Surrogate-model predictions

Calculations on Ge on Hf's site next to Si on Zr's site in Hf0.5Zr0.5O2 in hafnia's polar orthorhombic form, with Hf and Zr in alternate (001) planes with estimated HSE06 (remark: shallow levels aren't counted) yield a +1/0 charge-state transition energy above the VBM of 0.99 eV.
With surrogate HSE06, we obtain for the Be_Al-Fe_i pair in alpha-Al2O3 (remark: shallow levels aren't counted) a transition level above valence band (+2/+1) of 2.17 eV.
With ML-estimated HSE06, we obtain for a complex of an extra, interstitial cobalt atom and an extra, interstitial hydrogen atom in monoclinic HfO2 (remark: shallow levels aren't counted) a thermodynamic 0/-1 level above the valence band of 4.49 eV.
With estimated HSE06, we obtain for Ta at a Ga site next to an O interstitial in crystalline InGaZnO4, with Ga and Zn ordered in rows (remark: shallow levels aren't counted) a transition level for +2/0 relative to the VBM of 1.77 eV.
With surrogate HSE06, we obtain for substitutional As on the Si site adjacent to O substituting for Ge in zinc-blende SiGe (an ordered alloy) (remark: shallow levels aren't counted) a thermodynamic 0/-1 level above the valence band of 0.78 eV.
With surrogate HSE06, we obtain for a single Ge atom replacing Cu directly beside an interstitial H atom in cuprite Cu2O (remark: shallow levels aren't counted) a E(+1/0) − E_VBM of 0.65 eV.
Calculations on a complex of Zn occupying one Si site and an interstitial Ni atom at nearest-neighbour separation in 4H-SiC with ML-estimated HSE06 (remark: shallow levels aren't counted) yield a thermodynamic +1/0 level above the valence band of 0.06 eV.
Calculations on one O atom in place of a host P atom and Li at an interstitial site side by side in zinc-blende GaP with ML-HSE06 (remark: shallow levels aren't counted) yield a +2/0 charge-state transition energy above the VBM of 0.82 eV.
With ML-predicted HSE06, we obtain for Zr on the Al site beside substitutional Hf on the Al sublattice in zinc-blende AlAs (remark: shallow levels aren't counted) a ε(+2/+1) − E_V of 1.37 eV.
With estimated HSE06, we obtain for sodium at a gallium site beside substitutional beryllium on the gallium sublattice in β-Ga2O3 (remark: shallow levels aren't counted) a transition level above valence band (0/-1) of 1.2 eV.
With estimated HSE06, we obtain for the Fe_Al-Ga_Al complex in wurtzite AlN in P63mc (remark: shallow levels aren't counted) a ε(0/-1) above the valence band maximum of 3.39 eV.
Calculations on a nearest-neighbor pair of a Ti atom occupying an In site and substitutional O on the P sublattice in zinc-blende InP with estimated HSE06 (remark: shallow levels aren't counted) yield a ε(+1/0) referenced to the valence band edge of 0.95 eV.
With estimated HSE06, we obtain for a nearest-neighbor pair of a Hf atom occupying a Sn site and a Cd_Sn substitution in rutile SnO2 in P42/mnm (remark: shallow levels aren't counted) a transition level above valence band (+1/0) of 0.32 eV.
Calculations on a F interstitial paired with interstitial Li in α-quartz SiO2 with ML-HSE06 (remark: shallow levels aren't counted) yield an energy of the +1/0 transition above the valence band top of 0.77 eV.
With ML-HSE06, we obtain for Cu on Ga's site next to Mg on Ga's site in zinc-blende GaAs in F-43m (remark: shallow levels aren't counted) a transition level above valence band (0/-1) of 0.09 eV.
Calculations on sulfur on the nitrogen site next to a chromium interstitial in wurtzite GaN in P63mc with ML-HSE06 (remark: shallow levels aren't counted) yield a thermodynamic +4/+3 level above the valence band of 0.09 eV.